Rough figures, taken from calculations and perturbed at random

We ran approximate HSE06 hybrid DFT on C_O-Ta_Hf in monoclinic HfO2 and found that its complex binding energy for (C_O-Ta_Hf)^{3+} from C_O^{2+} + Ta_Hf^{+} (positive if bound) is 0.01 eV.
When Co migration by the interstitial mechanism in SiC (space group F-43m) (3C, charge +1, unpaired electrons: 2) is calculated with approximate r2SCAN meta-GGA, the E_mig for 3D diffusion is 2.6 eV.
We ran approximate HSE06 hybrid DFT on Au on Si's site next to interstitial Li in diamond cubic Si (space group Fd-3m) and found that its complex binding energy for (Au_Si-Li_i)^{+} from Au_Si^{0} + Li_i^{+} (positive if bound) is 0.04 eV.